These calculated values have been blurred a little, so none is exact

approximate HSE06 hybrid DFT gives C on O's site next to Y on Hf's site in monoclinic HfO2 (P21/c) (remark: C_O–Y_Hf(+5) has rearranged away from the named sites; C_O–Y_Hf(+5) may not be converged; the host may rearrange around C_O(+6); C_O(+6) may not be converged) an E_bind (isolated defects minus complex) for C_O^{••••••} + Y_Hf′ -> (C_O–Y_Hf)^{•••••} of 1.66 eV.